compound	theory	remark	W_sep [J/m²]
TiSi2(001) (Fddd)/orthorhombic IrGe(001) stack	ML-r²SCAN+rVV10	this method failed a lab check	3.08
monoclinic TaAs2(100)/oP10-CrB4(101) stack	ML-r²SCAN+rVV10	this method failed a lab check	2.58
orthorhombic MoP2(010)/cubic Si(100) stack	ML-r²SCAN+rVV10	this method failed a lab check	1.78
rhombohedral CrBr3(0001)/kesterite Cu2ZnSnS4(001) stack, fit 2	ML-r²SCAN+rVV10	this method failed a lab check	0.33